Surrogate-model predictions

Pm-3m MgAg(111) on F-43m GaP(111)B by estimated r²SCAN+rVV10 (remark: this method failed a lab check: work of separation) => work of separation 1.99 J/m²
orthorhombic VB(010) grown on cubic Nb3Te(110) by estimated r²SCAN+rVV10 => work of separation 5.31 J/m²
P63/mmc RhTe(10-10) on Pnma LaCrO3(100) by estimated r²SCAN+rVV10 (remark: this method failed a lab check: work of separation) => work of separation 0.57 J/m²
tetragonal MoSi2(110) grown on cubic MgAu(111) by estimated r²SCAN+rVV10 => work of separation 2.53 J/m²
hexagonal ThIr5(0001) grown on hexagonal AlB2(0001) by estimated r²SCAN+rVV10 => work of separation 6.54 J/m²
rhombohedral Bi3Se4(0001) grown on tetragonal TaNi2(112) by estimated r²SCAN+rVV10 => work of separation 2.32 J/m²
trigonal Zr5Te6(10-10) grown on cubic Th(111) by estimated r²SCAN+rVV10 => work of separation 1.68 J/m²
cubic Pt(111) grown on orthorhombic Ti6Ge5(110) by estimated r²SCAN+rVV10 => work of separation 4.84 J/m²
cubic AgI(110) grown on cubic GaAs(110) by estimated r²SCAN+rVV10 => work of separation 0.39 J/m²
orthorhombic PbZrO3(001) grown on hexagonal InGaO3(11-20) by estimated r²SCAN+rVV10 => work of separation 2.07 J/m²
cubic PrCd(111) grown on tetragonal ZrH2(101) by estimated r²SCAN+rVV10 => work of separation 1.49 J/m²
cubic ZrIr3(111) grown on tetragonal MoO2(100) by estimated r²SCAN+rVV10 => work of separation 2.7 J/m²